Ba3Sc14Ti15B3Au [P4/mmm] | ML-DFT-r2SCAN | unscreened free-carrier plasma energy ħω_p 1.8 eV
Hf$_3$Ni$_2$Pt$_2$ [P4$_1$22] | ML-DFT-r2SCAN | single-crystal elastic constant C33 251 GPa
Ba$_4$SbAsO [I4mm] | ML-r2SCAN+rVV10 | vib. free energy (1000 K) -529 meV/atom
Ba$_2$HCl$_2$F [P-4m2] | ML-r2SCAN shifted to the HSE06 gap | Abbe number V$_d$ 40
YAlSi$_2$ [P-3m1] | ML-DFT-r2SCAN | vib. free energy (50 K) 44 meV/atom
SrY$_2$CoS$_5$ [R3m], at T = 300 K | ML-DFT-r2SCAN | phonon thermal conductivity (κ$_{ph}$) 1.4 W m-1 K-1
Cu$_3$Ba(OH)$_6$F$_2$ [P-3m1] | ML-r2SCAN+rVV10 | predicted derivative of the smallest direct gap with respect to ln V 0.4 eV
In$_{0.3125}$Al$_{0.625}$Ga$_{0.0625}$Sb/In$_{0.4375}$Ga$_{0.5625}$As$_{0.8125}$P$_{0.1875}$, pseudomorphic on InP(001) | ML-HSE06 + spin-orbit coupling | predicted band gap of In$_{0.3125}$Al$_{0.625}$Ga$_{0.0625}$Sb 0.8 eV
Cs$_{14}$TbAsRhO$_3$ [I4mm] | ML-DFT-r2SCAN | colour parameter L* 51
KLiBr$_2$ [Cmcm] | ML-r2SCAN+rVV10 shifted to the HSE06 gap | refractive index extrapolated to infinite wavelength 1.7
Pnma Ir3Si4(100) on Pnnm RuSb2(101) | ML-r2SCAN+rVV10 with HSE06 band edges (remark: this method failed a lab check) | hole Schottky barrier 0.3 eV
C$_{17}$H$_{38}$N$_4$O$_3$ [P1] | ML-DFT-HSE06 | predicted direct gap E$_g$,dir with spin-orbit coupling included 6.5 eV